Estimates for ideal, clean interfaces

spinel MgIn<sub>2</sub>S<sub>4</sub>(100) with a cubic LaRh<sub>2</sub>(100) overlayer
functional: surrogate r2SCAN+rVV10
remark: this method failed a lab check: work of separation
work of separation: 2.65 J/m²

cubic CdSe(111)A with a MAX-phase Zr<sub>2</sub>InN(0001) overlayer
functional: surrogate r2SCAN+rVV10
remark: this method failed a lab check: work of separation
work of separation: 2.76 J/m²

P63/mcm Zr5Si3(10-10) on I4/mcm W2B(211)
functional: surrogate r2SCAN+rVV10
work of separation: 4.58 J/m²

cubic Mo<sub>3</sub>Ge(111) with a bcc Li(100) overlayer
functional: surrogate r2SCAN+rVV10
work of separation: 2.27 J/m²

tetragonal Ga<sub>2</sub>AsP(100) [zincblende (110)] with an orthorhombic GeSe(001) overlayer
functional: surrogate r2SCAN+rVV10
work of separation: 0.63 J/m²

cubic TiRu(110) with a cubic TbHg(100) overlayer
functional: surrogate r2SCAN+rVV10
work of separation: 3.27 J/m²

rhombohedral RbDyO<sub>2</sub>(10-14) with a cubic Laves phase NdPt<sub>2</sub>(110) overlayer
functional: surrogate r2SCAN+rVV10
remark: this method failed a lab check: work of separation
work of separation: 1.38 J/m²

tetragonal HfH<sub>2</sub>(101) with a tetragonal NbP(001) overlayer
functional: surrogate r2SCAN+rVV10
work of separation: 3.09 J/m²

hexagonal Ti(10-11) with an orthorhombic Cr<sub>3</sub>C<sub>2</sub>(100) overlayer
functional: surrogate r2SCAN+rVV10
work of separation: 5.33 J/m²

P4/mbm Mo3B2(201) on Immm V3B4(001)
functional: surrogate r2SCAN+rVV10
work of separation: 4.77 J/m²

SrMoO<sub>4</sub>(112) (scheelite type) with a Sb(0001) overlayer
functional: surrogate r2SCAN+rVV10
remark: this method failed a lab check: a work of adhesion's change between two substrates
work of separation: 0.32 J/m²

C2/m CoGe(001) on Pnnm FeSe2(101)
functional: surrogate r2SCAN+rVV10
remark: this method failed a lab check: work of separation
work of separation: 2 J/m²

orthorhombic NbB(001) with a cubic TiW(110) [bcc (110)] overlayer
functional: surrogate r2SCAN+rVV10
work of separation: 4.81 J/m²

Pm-3m HfRu(100) on Pna21 ZnSiN2(010)
functional: surrogate r2SCAN+rVV10
remark: this method failed a lab check: work of separation
work of separation: 3.28 J/m²

orthorhombic Nb<sub>5</sub>B<sub>6</sub>(010) with a hexagonal Nb<sub>2</sub>AlC(0001) overlayer
functional: surrogate r2SCAN+rVV10
work of separation: 4.62 J/m²

Fm-3m Rh(111) on F-43m CdTe(111)B
functional: surrogate r2SCAN+rVV10
remark: this method failed a lab check: work of separation
work of separation: 2.11 J/m²

tetragonal BaTiO<sub>3</sub>(110) with a fcc Ac(100) overlayer
functional: surrogate r2SCAN+rVV10
remark: this method failed a lab check: work of separation
work of separation: 1.63 J/m²

tetragonal NbPd<sub>3</sub>(101) with a tetragonal Mo<sub>5</sub>Ge<sub>3</sub>(110) overlayer
functional: surrogate r2SCAN+rVV10
work of separation: 4.22 J/m²

P-6m2 NbN(10-11) on P-3m1 CaMg2As2(0001)
functional: surrogate r2SCAN+rVV10
remark: this method failed a lab check: work of separation
work of separation: 1.99 J/m²

Pm-3m NiAl(110) on P-4m2 AlInAs2(112) [zincblende (110)]
functional: surrogate r2SCAN+rVV10
remark: this method failed a lab check: work of separation
work of separation: 1.55 J/m²

β-KBiS<sub>2</sub>(11-20) with a bcc Nb(100) overlayer
functional: surrogate r2SCAN+rVV10
remark: this method failed a lab check: work of separation
work of separation: 2.38 J/m²

hexagonal NbB<sub>2</sub>(0001) with a cubic V<sub>3</sub>Si(110) overlayer
functional: surrogate r2SCAN+rVV10
work of separation: 6.28 J/m²

tetragonal WSi<sub>2</sub>(001) with a cubic CoSi<sub>2</sub>(111) overlayer
functional: surrogate r2SCAN+rVV10
work of separation: 3.15 J/m²